{"compound": "Re2C", "space_group": "R3m", "method": "ML-DFT-r2SCAN", "imaginary part of the dielectric function at 633 nm": 18}
{"compound": "Er2Ga4Co5Ag4Mo6", "space_group": "I4/m", "method": "ML-DFT-r2SCAN", "imaginary part of the dielectric function at 633 nm": 28}
{"compound": "NiZn5", "space_group": "P-62m", "method": "ML-DFT-r2SCAN", "imaginary part of the dielectric function at 633 nm": 19}
{"compound": "Sc2Mg2AgAu2Zn", "space_group": "P-4m2", "method": "ML-DFT-r2SCAN", "imaginary part of the dielectric function at 633 nm": 7}
{"compound": "Sc2AcTe", "space_group": "R3m", "method": "ML-r²SCAN+rVV10", "imaginary part of the dielectric function at 633 nm": 15}
{"compound": "GeZn2Ga8", "space_group": "Pmmn", "method": "ML-DFT-r2SCAN", "imaginary part of the dielectric function at 633 nm": 35}
{"compound": "In3Ga12Ge", "space_group": "P4/mmm", "method": "ML-DFT-r2SCAN", "imaginary part of the dielectric function at 633 nm": 25}
{"compound": "Zr2BaSb3", "space_group": "P-4m2", "method": "ML-DFT-r2SCAN", "imaginary part of the dielectric function at 633 nm": 13}